ML estimates (not first-principles results)

Calculations on the InAlP2(001)/RuB2 interface with ML-r2SCAN meta-GGA yield a specific interface energy γ_i of 1.37 J/m².
With ML-r2SCAN+U, we obtain for Cr3Al2Mn5F30 in P-1 a modulus of rigidity (G) of 33.3 GPa.
With ML-r2SCAN meta-GGA, we obtain for the (20-1) surface of RuCa2N2 in C2/m a γ_surf of 0.81 J/m².
With ML-r2SCAN meta-GGA, we obtain for CrSiTeO8 in C2221 a hole mass of 6.5 m0.
With ML-r2SCAN+rVV10 with HSE06 band edges, we obtain for La(111) on Li2O(111) (antifluorite structure) a φ_Bn of 3.46 eV.
Calculations on P63/mmc NiSb(10-10) on Pnnm FeP2(010) with ML-r2SCAN+rVV10 (remark: this method failed a lab check) yield a work of separation W_sep of 1.38 J/m².
Calculations on the (010) surface of BeZr2Si2 in C2/m with ML-r2SCAN meta-GGA yield a vacuum work function of 4.27 eV.
With ML-r2SCAN meta-GGA, we obtain for the crystalline AgIr/a-ZrO2 interface (remark: a learned potential made the glass) an unrelaxed work of separation of 1.10 J/m².
With ML-r2SCAN meta-GGA, we obtain for Ho3ScS6 in P2_1/m (300 K) a κ_L (isotopically pure) of 2.93 W/(m·K).
Calculations on Si0.42Mg0.36Al0.18Y0.04O1.53 glass with an ML model of a learned potential yield a density ρ of 2.74 g/cm^3.
Calculations on Pt4Sn2ZnY2S7 in P4mm with ML-HSE06 hybrid DFT yield a predicted band gap E_g of 0.00 eV.
Calculations on the (021) surface of In2Zn3Te6 in C2 with ML-r2SCAN+rVV10 yield a γ_surf of 0.48 J/m².
With ML-HSE06 + SOC, we obtain for In0.3125Ga0.6875As0.5625Sb0.4375/MgS0.625Se0.375 on In0.3125Ga0.6875As(001) (remark: this method failed a lab check) a conduction-band edge of MgS0.625Se0.375 above that of In0.3125Ga0.6875As0.5625Sb0.4375 of 0.70 eV.
With ML-r2SCAN+rVV10 with HSE06 band edges, we obtain for SnS monolayer/Zn(0001) (remark: this method failed a lab check) a φ_Bn of 0.89 eV.
With ML-r2SCAN+rVV10 with HSE06 band edges, we obtain for antisite Cu on the As sublattice in Cu3Na3As2 in R-3m (at the defect's most favorable μ limit) (remark: further charges may be stable) an E_form (E_F at midgap) of 1.50 eV.
Calculations on the GaP0.0625As0.9375/Al0.8125In0.1875P heterojunction, pseudomorphic on Ge(110) with ML-HSE06 + SOC (remark: this method failed a lab check) yield a valence-band edge of GaAs0.9375P0.0625 above that of In0.1875Al0.8125P of 0.85 eV.
Calculations on the Ga0.1875Al0.8125N/Ga0.9375In0.0625N heterojunction, pseudomorphic on AlN(0001) with ML-HSE06 + SOC (remark: this method failed a lab check) yield a conduction-band edge of In0.0625Ga0.9375N above that of Al0.8125Ga0.1875N of -1.28 eV.
With ML-r2SCAN+rVV10, we obtain for a film of Re(0001) on CrB-structured TaB(101) (remark: this method failed a lab check) a work of separation W_sep of 4.94 J/m².
Calculations on Nb5LaN3 in Cm with ML-r2SCAN meta-GGA yield a predicted band gap E_g of 0.00 eV.
With an ML model of the study of a defect (r2SCAN, against HSE06's band edges), we obtain for Ag on Sr's site in Sr2TiO4 in I4/mmm (remark: further charges may be stable) a defect formation energy at mid-gap under the most favorable growth conditions of 1.66 eV.
With ML-r2SCAN+rVV10, we obtain for the neutral S vacancy in U3NaCs3S8 in R-3m (in the sulfur-rich limit) a ΔE_f of 3.92 eV.
Calculations on CuNbTaO6 in P-3 with ML-HSE06 hybrid DFT yield a high-frequency dielectric constant ε_∞ of 4.87.
With ML-r2SCAN+rVV10 with HSE06 band edges, we obtain for a film of Au(111) on orthorhombic perovskite-structured LaGaO3(010) a φ_Bn of 3.44 eV.
Calculations on Al2B3O8H in Pnma with ML-r2SCAN meta-GGA yield a hole mass of 9.2 m0.